- zinc metastannate [R3c, rhombohedral], vanadium substituting for zinc: ML-DD-RSH-CAM (remark: further charges may be stable) ε(+1/0) − E$_{v}$ 3.7 eV
- Na2PtH6 [Fm-3m], Sr on Na's site: ML-hybrid DFT (HSE06) (remark: further charges may be stable) ε(+1/0) − E$_{v}$ 4.5 eV